GaNbP2O12Se (Cc)
functional: ML-r²SCAN + spin-orbit coupling
hole-band spin splitting: 0.04 meV